Crystal, Symmetry, Method, Mean sound speed [km/s]
CuBe2, Fd-3m, ML-r2SCAN meta-GGA, 5.67
AuBa₂LaO₅, "P2₁/c, monoclinic", ML-r2SCAN+U, 2.40
PdSi₂Ti₂, "P4/mbm, tetragonal", ML-r2SCAN meta-GGA, 4.56
CaGe₂Lu₄Sr, "P6̄m2, hexagonal", ML-r2SCAN meta-GGA, 2.21
Co₆Ge₂P, "P6̄2m, hexagonal", ML-r2SCAN meta-GGA, 3.43
Au₄In₃Sr₂Zn, "P4̄m2, tetragonal", ML-r2SCAN meta-GGA, 1.31
AuBe₂, "C2/c, monoclinic", ML-r2SCAN meta-GGA, 2.92
Al₄MnSc, "I4/mmm, tetragonal", ML-r2SCAN meta-GGA, 4.90
LaPd₂Ti₄, "R3̄m, rhombohedral", ML-r2SCAN meta-GGA, 2.50
CuP₂Pt₇, "I4/mmm, tetragonal", ML-r2SCAN meta-GGA, 2.18
K8Ca9Hf3As4Pt8, P212121, ML-r2SCAN+rVV10, 1.88
Hf6Cr3Ga3BPd17, P-3m1, ML-r2SCAN meta-GGA, 2.59
AlMgSn₃, "P1̄, triclinic", ML-r2SCAN meta-GGA, 1.89
InLaPd₂, "Fm3̄m, cubic", ML-r2SCAN meta-GGA, 1.63
H₄NbO₇P₂V, "P4̄m2, tetragonal", ML-r2SCAN+U, 3.38
O₆Pd₃V, "Pm3̄m, cubic", ML-r2SCAN meta-GGA, 3.41
Br₂O₅Sr₃W, "Cmcm, orthorhombic", ML-r2SCAN meta-GGA, 2.31
CuPtRhW, "Cm, monoclinic", ML-r2SCAN meta-GGA, 2.95
Ca₄N₃Te₉Y₈, "P4̄2₁m, tetragonal", ML-r2SCAN+rVV10, 2.82
Al₅IrLa, "P4/mmm, tetragonal", ML-r2SCAN meta-GGA, 3.88
GdAu3O6, I41/a, ML-r2SCAN meta-GGA, 2.43
Ni5PAu9F, P6322, ML-r2SCAN meta-GGA, 1.55
Gd₂Hf₃Ni₂, "Cmmm, orthorhombic", ML-r2SCAN meta-GGA, 2.01
La6As2Se, C2/m, ML-r2SCAN+rVV10, 2.18
Ba₂LaSb₄Sn₂, "C2/m, monoclinic", ML-r2SCAN+rVV10, 1.83
Nb5In2Co3, R-3m, ML-r2SCAN meta-GGA, 2.94
Mn3FeS6, R-3, ML-r2SCAN meta-GGA, 3.33
BaLaPd₂, "P4/mmm, tetragonal", ML-r2SCAN meta-GGA, 1.71
Mn3CrMo2N, Fd-3m, ML-r2SCAN meta-GGA, 4.01
CrSi₆Ta₂, "C222, orthorhombic", ML-r2SCAN meta-GGA, 4.89
GaNiTe, "P6̄2m, hexagonal", ML-r2SCAN meta-GGA, 2.38
CaGa₂MnO₆, "R3̄, rhombohedral", ML-r2SCAN+U, 4.23